Estimated by a model fitted to DFT

When Sb(0001) [R-3m] deposited on Hf(10-11) [P63/mmc] is calculated with ML-predicted r²SCAN+rVV10, the work of separation per unit area is 1.93 J/m2.
When I4/mcm Co2B(101) on I4/mcm Zr2Si(101) is calculated with ML-predicted r²SCAN+rVV10, the work of separation per unit area is 4.01 J/m2.
We ran ML-predicted r²SCAN+rVV10 on Ni3Si(111) [Pm-3m] deposited on MoP(10-11) [P-6m2] and found that its work of separation per unit area is 4.04 J/m2.
We ran ML-predicted r²SCAN+rVV10 on P-421m BaS3(101) on R-3m CdCN2(01-12) and found that its work of separation per unit area is 0.45 J/m2.
We ran ML-predicted r²SCAN+rVV10 on Re(0001) in contact with LiYF4(101) (remark: this method failed a lab check: a work of adhesion's change between two substrates) and found that its interface separation energy is 0.49 J/m2.
When YbHg(100) [Pm-3m] deposited on Cu2CdSnS4(001) [I-42m] is calculated with ML-predicted r²SCAN+rVV10 (remark: this method failed a lab check: work of separation), the work of separation per unit area is 2.73 J/m2.
We ran ML-predicted r²SCAN+rVV10 on Ni3N(10-11) [P6322] deposited on NiSi(001) [Pnma] and found that its work of separation per unit area is 4.34 J/m2.
When LiPd(10-10) [P-6m2] deposited on TaC(100) [Fm-3m] is calculated with ML-predicted r²SCAN+rVV10, the work of separation per unit area is 2.46 J/m2.
When Ni3Sn4(100) [C2/m] deposited on AgAuF4(110) [I4/mcm] is calculated with ML-predicted r²SCAN+rVV10 (remark: this method failed a lab check: work of separation), the work of separation per unit area is 1.65 J/m2.
When Pd(110) [Fm-3m] deposited on Er2O2Se(0001) [P-3m1] is calculated with ML-predicted r²SCAN+rVV10 (remark: this method failed a lab check: work of separation), the work of separation per unit area is 1.45 J/m2.
When Fm-3m CaS(100) on C2/c NdB3O6(10-1) is calculated with ML-predicted r²SCAN+rVV10, the work of separation per unit area is 0.6 J/m2.
We ran ML-predicted r²SCAN+rVV10 on Sr(10-11) [P63/mmc] deposited on RbTbS2(10-14) [R-3m] (remark: this method failed a lab check: work of separation) and found that its work of separation per unit area is 0.89 J/m2.
When Rh(110) [Fm-3m] deposited on ZnF2(110) [P42/mnm] is calculated with ML-predicted r²SCAN+rVV10 (remark: this method failed a lab check: work of separation), the work of separation per unit area is 0.84 J/m2.
When NiSi(001) [Pnma] deposited on Sr2Sn(100) [Pnma] is calculated with ML-predicted r²SCAN+rVV10 (remark: this method failed a lab check: work of separation), the work of separation per unit area is 1.7 J/m2.
We ran ML-predicted r²SCAN+rVV10 on Nd2O2Te(103) [I4/mmm] deposited on Li3TaO4(001) [C2/c] and found that its work of separation per unit area is 1.07 J/m2.
When AuZn(110) [Pm-3m] deposited on GaAs(110) [F-43m] is calculated with ML-predicted r²SCAN+rVV10 (remark: this method failed a lab check: work of separation), the work of separation per unit area is 1.39 J/m2.
We ran ML-predicted r²SCAN+rVV10 on Hf3Al3C5(0001) [P63/mmc] deposited on NaErS2(10-14) [R-3m] (remark: this method failed a lab check: work of separation) and found that its work of separation per unit area is 1.38 J/m2.
When NdTe(100) [Fm-3m] deposited on BP(110) [F-43m] is calculated with ML-predicted r²SCAN+rVV10 (remark: this method failed a lab check: work of separation), the work of separation per unit area is 1.34 J/m2.
When Pm-3m LuPd(110) on P63/mcm Hf5Ge3(10-10) is calculated with ML-predicted r²SCAN+rVV10, the work of separation per unit area is 3.03 J/m2.
When Ta3Al2C(110) [P4132] deposited on Na2Te(110) [Fm-3m] is calculated with ML-predicted r²SCAN+rVV10 (remark: this method failed a lab check: work of separation), the work of separation per unit area is 1.03 J/m2.
When Ir3Ge7(100) [Im-3m] deposited on VIr3(100) [Pm-3m] is calculated with ML-predicted r²SCAN+rVV10, the work of separation per unit area is 4.21 J/m2.
We ran ML-predicted r²SCAN+rVV10 on HfO2(100) [P42/nmc] deposited on CaPtF6(01-12) [R-3] and found that its work of separation per unit area is 0.77 J/m2.
We ran ML-predicted r²SCAN+rVV10 on Ho(10-11) [P63/mmc] deposited on Sc3InN(100) [Pm-3m] and found that its work of separation per unit area is 2.25 J/m2.
We ran ML-predicted r²SCAN+rVV10 on CoGa(111) [Pm-3m] deposited on SrF2(111) [Fm-3m] (remark: this method failed a lab check: work of separation) and found that its work of separation per unit area is 0.99 J/m2.